# Estimates from a network trained on simulations for known or invented materials (not simulated directly)

Calculations on Al7CuPt3O13 (Fm-3m) with ML-r2SCAN+U yield a spin polarization of the current of -69 %.
With ML-DFT (r2SCAN), we obtain for the Sc-Fe-Cu compound Sc₃FeCu (C2/m) a spin polarization of the current of 26 %.
With ML-DFT (r2SCAN), we obtain for La4Ir2Sb (Cmcm) a spin polarization of the current of 3 %.
Calculations on europium magnesium zinc germanide (Eu₃MgZn₂Ge₃) (P3̄) with ML-DFT (r2SCAN) yield a spin polarization of the current of 47 %.
Calculations on the La-Ir-Pd compound La₈Ir₅Pd (P1̄) with ML-DFT (r2SCAN) yield a spin polarization of the current of 4 %.
Calculations on Ru2VGe (Fm-3m) with ML-DFT (r2SCAN) yield a spin polarization of the current of 87 %.
With ML-DFT (r2SCAN), we obtain for MnAl₃As₄Ru₁₂ (R3̄m) a spin polarization of the current of -3 %.
Calculations on the Ni-Pt-Cu compound NiPt₆Cu (P4/mmm) with ML-DFT (r2SCAN) yield a spin polarization of the current of 15 %.
With ML-DFT (r2SCAN), we obtain for Hf4MnInP2 (Pm) a spin polarization of the current of 7 %.
Calculations on barium cobalt plutonium selenide (BaCoPuSe₃) (Cmcm) with ML-DFT (r2SCAN) yield a spin polarization of the current of 100 %.
With ML-DFT (r2SCAN), we obtain for La4Ga5FeRh5 (Pmm2) a spin polarization of the current of 7 %.
With ML-DFT (r2SCAN), we obtain for CoGe7 (Pm-3m) a spin polarization of the current of 13 %.
With ML-DFT (r2SCAN), we obtain for the Ac-La-Al-Fe compound Ac₃La₃Al₄Fe₁₄ (R3̄m) a spin polarization of the current of 45 %.
With ML-DFT (r2SCAN), we obtain for the Al-Ru-Pt-Rh compound AlRu₂Pt₆Rh (P4̄) a spin polarization of the current of 2 %.
With ML-DFT (r2SCAN), we obtain for the Ba-Ca-Cu compound Ba₂CaCu (P4/mmm) a spin polarization of the current of -2 %.
Calculations on the La-Hf-V-Co compound La₃Hf₉V₈Co₄ (Pm) with ML-DFT (r2SCAN) yield a spin polarization of the current of 0 %.